Estimated by a model fitted to DFT

1. ferroelectric orthorhombic hafnium(IV) oxide, Si–Mo defect pair (Si_Hf–Mo_Hf): ML-hybrid DFT (HSE06) (remark: shallow levels aren't counted) (2+/+) level relative to the valence band maximum 3.01 eV
2. corundum (aluminum(III) oxide), C–Ge defect pair (Cᵢ–Ge_Al): ML-predicted hybrid DFT (HSE06) (remark: shallow levels aren't counted) (2+/+) level relative to the valence band maximum 3.25 eV
3. 4H-carborundum (space group P6₃mc, #186), Si–Mg defect pair (Si_C–Mg_Si): surrogate hybrid DFT (HSE06) (remark: shallow levels aren't counted) (0/−) level's depth below the conduction band minimum 1.75 eV
4. AlN (aluminium nitride), Be–Sr defect pair (Beᵢ–Sr_Al): ML-estimated hybrid DFT (HSE06) E_b (neutral pair from neutral constituents, positive if bound) 3.22 eV
5. GaN (gallium mononitride), Te–Hf defect pair (Te_N–Hf_Ga): surrogate hybrid DFT (HSE06) E_b (E_F at the VBM, positive if bound) -0.76 eV
6. zinc-blende GaAs (space group F-43m), Li on Ga's site next to Mg on Ga's site: ML-estimated hybrid DFT (HSE06) E_b (neutral pair from neutral constituents, positive if bound) 0.28 eV
7. beta-Ga2O3 (space group C2/m), As on O's site next to Be on Ga's site: ML-estimated hybrid DFT (HSE06) E_b (neutral pair from neutral constituents, positive if bound) 2.2 eV
8. ordered ferroelectric Hf₀.₅Zr₀.₅O₂ (space group Pc, #7), Ta diffusing interstitially, +3 charge state: ML-DFT (r2SCAN) migration barrier 2.18 eV
9. Si (elemental silicon), N–K defect pair (Nᵢ–Kᵢ): surrogate hybrid DFT (HSE06) (remark: shallow levels aren't counted) (+/0) level relative to the valence band maximum 0.31 eV